Estimated by a model fitted to DFT

Compound & Method & Remark & Work of separation per unit area [J/m2] \\
\hline
YB4(100)/GaAs(111)B interface & surrogate r2SCAN+rVV10 & this method failed a lab check: work of separation & 2.38 \\
P63/mcm Nb5N6(10-10) on I4/mmm NbGa3(101) & surrogate r2SCAN+rVV10 & - & 3.1 \\
P6/mmm LaGa2(10-11) on R-3m PtCoO2(01-12) & surrogate r2SCAN+rVV10 & - & 2.21 \\
Ti2N(110)/V3Sb(110) interface & surrogate r2SCAN+rVV10 & - & 4.7 \\